Surrogate-model predictions

We ran ML-HSE on a barium–manganese defect pair (Ba_Hf–Mn_Hf) in monoclinic HfO2 (remark: shallow levels aren't counted) and found that its (1+/0) level relative to the valence band maximum is 0.85 eV.